Estimated by a model fitted to DFT

When Ta6S(100) on top of AlP(110) is calculated with estimated r²SCAN+rVV10 (remark: this method failed a lab check: work of separation), the work of separation is 2.28 J/m².
We ran estimated r²SCAN+rVV10 on BaCu2Se2(100) on top of Ge4As2Te7(0001) and found that its work of separation is 0.63 J/m².
When Tb(10-11) on top of Li(100) is calculated with estimated r²SCAN+rVV10, the work of separation is 1.33 J/m².
We ran estimated r²SCAN+rVV10 on ZnWO4(110) on top of NaTmS2(0001) and found that its work of separation is 0.64 J/m².
We ran estimated r²SCAN+rVV10 on SrS(100) on top of KF(100) and found that its work of separation is 0.3 J/m².
We ran estimated r²SCAN+rVV10 on Tl(0001) on LiF(110) (rock salt structure) (remark: this method failed a lab check: a work of adhesion's change between two substrates) and found that its work of separation is 0.35 J/m².
We ran estimated r²SCAN+rVV10 on Ni(001) on LaScO3(100) (orthorhombic perovskite structure) (remark: this method failed a lab check: a work of adhesion's change between two substrates) and found that its work of separation is 1.79 J/m².
We ran estimated r²SCAN+rVV10 on Bi2SiO5(110) on top of Ge(100) and found that its work of separation is 1.11 J/m².
We ran estimated r²SCAN+rVV10 on TeO2(100) on top of ScTaO4(010) and found that its work of separation is 0.68 J/m².
We ran estimated r²SCAN+rVV10 on Pd3S(110) on top of BiCuS2(001) (remark: this method failed a lab check: work of separation) and found that its work of separation is 1.3 J/m².
We ran estimated r²SCAN+rVV10 on ScTe(10-11) on top of HoRh(110) and found that its work of separation is 1.87 J/m².
When BaBiO3(10-1) on top of MgH2(100) is calculated with estimated r²SCAN+rVV10, the work of separation is 1.22 J/m².
We ran estimated r²SCAN+rVV10 on hexagonal La(0001) on top of Ta5Si3(110) and found that its work of separation is 3.09 J/m².
When NbP(101) on top of Hf5Al3N(10-11) is calculated with estimated r²SCAN+rVV10, the work of separation is 3.56 J/m².
We ran estimated r²SCAN+rVV10 on TiAl(110) on top of Sb2S3(101) (remark: this method failed a lab check: work of separation) and found that its work of separation is 1.93 J/m².
When Imma BaAg2(011) on P-62m TaN(10-10) is calculated with estimated r²SCAN+rVV10, the work of separation is 2.12 J/m².
When TmTl(110) on top of TiSi2(021) (Cmcm) is calculated with estimated r²SCAN+rVV10, the work of separation is 2.23 J/m².
We ran estimated r²SCAN+rVV10 on YPt3(100) on top of InP(110) (remark: this method failed a lab check: work of separation) and found that its work of separation is 2.78 J/m².
When SrTl(110) on top of Au(111) is calculated with estimated r²SCAN+rVV10, the work of separation is 2.06 J/m².
When TaSi2(10-11) on top of BaSe(100) is calculated with estimated r²SCAN+rVV10 (remark: this method failed a lab check: work of separation), the work of separation is 0.73 J/m².
We ran estimated r²SCAN+rVV10 on TiSi2(001) (Cmcm) on top of Sr(0001) and found that its work of separation is 1.54 J/m².
We ran estimated r²SCAN+rVV10 on Pt(001)/VSi-terminated V3Si(001) (A15 type) (remark: this method has passed no lab check, and failed one on pairs that react) and found that its work of separation is 5.32 J/m².
When I4/mmm WSi2(001) on Ccce AuSn4(110) is calculated with estimated r²SCAN+rVV10, the work of separation is 1.62 J/m².
We ran estimated r²SCAN+rVV10 on PtTe2(0001) on top of Pt6Si5(001) and found that its work of separation is 1.38 J/m².
When SiSe2(110) on top of TmOI(001) is calculated with estimated r²SCAN+rVV10, the work of separation is 0.15 J/m².
When P4/mmm CuAu(101) on I41/amd WB(112) is calculated with estimated r²SCAN+rVV10, the work of separation is 3.03 J/m².
When Pt(111) on top of Ta2Si(101) is calculated with estimated r²SCAN+rVV10, the work of separation is 5.59 J/m².
When Zr5Te4(110) on top of Ni(111) is calculated with estimated r²SCAN+rVV10, the work of separation is 2.13 J/m².
When Ti3InN(111) on top of Ir2Si(001) is calculated with estimated r²SCAN+rVV10, the work of separation is 4.62 J/m².
We ran estimated r²SCAN+rVV10 on Gd2BiO2(103) on top of TiSi2(111) (Fddd) and found that its work of separation is 1.15 J/m².
When Ti3AlC2(0001) on top of Rh(100) is calculated with estimated r²SCAN+rVV10, the work of separation is 6.21 J/m².
When Fm-3m Ir(111) on F-43m YNiBi(110) is calculated with estimated r²SCAN+rVV10 (remark: this method failed a lab check: work of separation), the work of separation is 3.24 J/m².